Estimated by a model fitted to DFT

compound, theory, remark, separation work [J/m2]
Mo3Ga(111)/CaAgAs(0001), ML-estimated r2SCAN+rVV10, this method failed a lab check: work of separation, 1.93
P21/m TaS3(10-1) on Pnma TiSi(110), ML-estimated r2SCAN+rVV10, -, 0.94
Ti5Te4(110)/SrF2(111), ML-estimated r2SCAN+rVV10, this method failed a lab check: work of separation, 0.46
RuAl(100)/Rb2SnCl6(111), ML-estimated r2SCAN+rVV10, this method failed a lab check: work of separation, 1.41